Surrogate-model predictions

crystal; method; remark; work of separation [J/m²]
tetragonal Pt2Si(100) deposited on orthorhombic SrZrO3(010); ML-predicted r2SCAN+rVV10; this method failed a lab check: work of separation; 1.29
cubic Pd3Sn(110) deposited on orthorhombic ScGe2(010); ML-predicted r2SCAN+rVV10; -; 3.67
zircon-structured YPO4(100) covered by Mo(110); ML-predicted r2SCAN+rVV10; this method failed a lab check: a work of adhesion's change between two substrates; 1.08
Pa-3 PdSb2(100) on Fm-3m HfN(100); ML-predicted r2SCAN+rVV10; -; 1.76
tetragonal Fe2B(101) deposited on cubic V3Ge(111); ML-predicted r2SCAN+rVV10; -; 4.51
Mo(110) on Mo-ended Mo3Si(001) (A15 structure); ML-predicted r2SCAN+rVV10; this method has passed no lab check, and failed one on pairs that react; 4.53
rhombohedral SrCN2(01-12) deposited on tetragonal AlInP2(112) [zincblende (110)]; ML-predicted r2SCAN+rVV10; -; 1.13
cubic CoSi2(111) deposited on hexagonal InGaO3(0001); ML-predicted r2SCAN+rVV10; this method failed a lab check: work of separation; 1.8
trigonal Ta2C(0001) deposited on rhombohedral Al2O3(01-12); ML-predicted r2SCAN+rVV10; this method failed a lab check: work of separation; 2.32
hexagonal MgB2(0001) deposited on hexagonal YB2(10-11); ML-predicted r2SCAN+rVV10; -; 3.79
I4/mcm Cr5B3(001) on Pm-3m ScPt3(100); ML-predicted r2SCAN+rVV10; -; 5.52
hexagonal Be(0001) deposited on cubic MgAl2O4(100); ML-predicted r2SCAN+rVV10; this method failed a lab check: work of separation; 1.45
tetragonal NbRu(101) deposited on cubic KCl(100); ML-predicted r2SCAN+rVV10; this method failed a lab check: work of separation; 0.66
L12 ThRh3(100) deposited on tetragonal TaAs(103); ML-predicted r2SCAN+rVV10; -; 3.88
ζ-Fe2N-structured V2C(111) covered by Ir(111); ML-predicted r2SCAN+rVV10; this method has passed no lab check, and failed one on pairs that react; 4.73
anti-rutile-structured Ti2N(110) covered by CoAl(110); ML-predicted r2SCAN+rVV10; this method has passed no lab check, and failed one on pairs that react; 3.2
trigonal Ni2In3(01-11) deposited on matlockite-type PbBrF(001); ML-predicted r2SCAN+rVV10; this method failed a lab check: work of separation; 0.34
cubic SrO(100) deposited on monoclinic ZrSe3(101); ML-predicted r2SCAN+rVV10; -; 0.42
cubic YP(100) deposited on antifluorite Ir2P(100); ML-predicted r2SCAN+rVV10; -; 4.04
rock salt-structured VN(110) covered by Be(0001); ML-predicted r2SCAN+rVV10; this method has passed no lab check, and failed one on pairs that react; 3.07
α-Ti3AlC2(0001) deposited on hexagonal Hf5Si3(0001); ML-predicted r2SCAN+rVV10; -; 4.23
3C-Ag(111) deposited on tetragonal TiAl3(101); ML-predicted r2SCAN+rVV10; -; 2.48
orthorhombic Sr2Si(100) deposited on orthorhombic Sr2Ge(100); ML-predicted r2SCAN+rVV10; -; 1.19
orthorhombic Cr3C2(101) deposited on NaCl-type PaN(100); ML-predicted r2SCAN+rVV10; -; 3.35